Task: estimate the ML-r2SCAN result for the (100) surface of ScTi₂SeN (space group I4/mcm, No. 140).
Answer: surface energy γ 1.21 J/m2